Task: estimate the ML-r2SCAN meta-GGA result for LiCaAlF6 (space group P321) (temperature: 300).
Answer: Tr(κ_L)/3 of the isotopically pure material at room temperature (BTE, r2SCAN functional) 3.3 W/(m K)

Task: estimate the ML-r2SCAN meta-GGA result for Cu2As16Ru3Rh3 (space group P2/m).
Answer: heat of formation -0.35 eV/atom

Task: estimate the ML-r2SCAN+rVV10 result for amorphous Lu51Hf46Si3 oxide (remark: a learned potential made the glass).
Answer: dens. 9.18 g/cc

Task: estimate the ML-r2SCAN+rVV10 with HSE06 band edges result for an AlInAs2(001) [zincblende (100)]/rhombohedral Ga2O3(10-11) stack, fit 3.
Answer: VBO (AlInAs2 − Ga2O3) 3.60 eV